Approximate values: calculated results with some random noise added.

Turning to Mg_Si–As_Si in α-quartz silicon(IV) oxide (P3₂21), the approximate HSE06 hybrid DFT binding energy (positive if they attract) (As_Si(+1) + Mg_Si(-2) → As_Si–Mg_Si(-1)) amounts to about 2.77 eV.
Approximate r2SCAN meta-GGA puts the segregation energy (from the interior of GaSb) for the InAs/GaSb(001) heterojunction with an interfacial Al_Ga defect (2D concentration of 0.66×10¹⁴ atoms per cm²) at about 0.02 eV.
If approximate HSE06 hybrid DFT is used for Mg_Si–Cl_C in 4H-carborundum, the resulting binding energy (positive if they attract) (Cl_C(+2) + Mg_Si(-2) → Cl_C–Mg_Si(0)) is 2.9 eV.
For Te in Pt at 450 K, approximate r2SCAN meta-GGA gives the segregation energy at the deepest site as -1.40 eV.
Within the approximate HSE06 hybrid DFT approximation, the binding energy (positive if they attract) (between neutral defects) for Fe_Ga–As_N in gallium mononitride (GaN) takes the value 0.13 eV.
The free energy of segregation to grain boundaries obtained with approximate r2SCAN meta-GGA for Si in Au at 750 K is about -0.94 eV.
The approximate dielectric-dependent hybrid + spin-orbit coupling functional places the electron barrier from the first layer into the second for KTa0.25Nb0.75O3/AgTaO3 on KTa0.25Nb0.75O3(001) (remark: this method failed a lab check: barrier for electrons) at 0.65 eV.
The predicted electron barrier from the lower sheet into the upper for a HfSSe/SnS₂ heterobilayer, using approximate r²SCAN+rVV10 with HSE06 band edges, is 0.04 eV.
With exchange and correlation described by approximate r2SCAN meta-GGA, the segregation energy (from the interior of Si0.75Ge0.25) for an interstitial lithium impurity at the film-substrate interface of Si₀.₇₅Ge₀.₂₅ on Si(110) (2D concentration of 1.19×10¹⁴ atoms per cm²) (remark: the alloy is an ordered stand-in) is about 0.0 eV.
The predicted migration barrier (in all three dimensions) for La migration by the vacancy mechanism in Sc2O3 (Ia-3, bixbyite, on Sc's site, paired with a vacancy of Sc, charge -3), using approximate HSE06 hybrid DFT, is about 2.5 eV.
For a film of C2/m Hf₂Te (100) on I4/mmm Pr₂O₂Te (103) (remark: this method failed a lab check: a barrier's change between two metals on one substrate; 4f levels left out), the electron barrier expected from approximate r²SCAN+rVV10 with HSE06 band edges is 0.46 eV.
The approximate r2SCAN meta-GGA prediction for the free energy of segregation to grain boundaries of ruthenium containing dissolved barium at 850 kelvin is -1.00 eV.
Evaluating the work of separation for the interface between Bi (0001) and ZrSi₂ (001) (C49 structure) with approximate r²SCAN+rVV10 gives about 0.5 J/m².
With exchange and correlation described by approximate HSE06 hybrid DFT, the energy relative to the main interface site (in place of Ge, in the second atomic layer of Ge) for tellurium occupying Ge or Si lattice sites at the interface of germanium on (110)-oriented silicon (2D concentration of 1.59×10¹⁴ atoms per cm²) is -0.04 eV.
Here the work of separation for a film of Fm3̄m NiO (100) on Fd3̄m Si (100) is given by approximate r²SCAN+rVV10 as 2.14 J/m².
